Approximate values from a learned model for real and hypothetical materials (not first-principles results).

[ML-r2SCAN+U+rVV10 and HSE06] Ca2Mn3H12Se8O35 (P21/c, no. 14): static εr = 6.7
[ML-r²SCAN] Cu3TaSe2S2 (Pmn21, no. 31): r2SCAN-calculated ε_inf = 7.14